Machine-learning estimates for known or invented materials (not first-principles results).

At the ML-r2SCAN level, Ag2HfIrO5 [P21/c] shows an estimated energy gap of 0.00 eV.
According to ML-r2SCAN, Re3Sn4 [Cmcm] has an estimated energy gap of 0.00 eV.
At the ML-r2SCAN level, Ag6KSe4 [I4/mmm] shows an estimated energy gap of 0.00 eV.
According to ML-r²SCAN+rVV10, Mn2NbS6 [P-31m] has an estimated energy gap of 0.00 eV.
According to ML-r²SCAN+rVV10, Br17K2PaPbSr [P1] has an estimated energy gap of 1.67 eV.
According to ML-r2SCAN, K2Li2CeS4 [C2/m] has an estimated energy gap of 1.32 eV.
According to ML-r²SCAN+rVV10, CsLaS3Zn [Cmcm] has an estimated energy gap of 3.07 eV.
At the ML-r2SCAN level, Na2TiSe3 [C2/m] shows an estimated energy gap of 0.98 eV.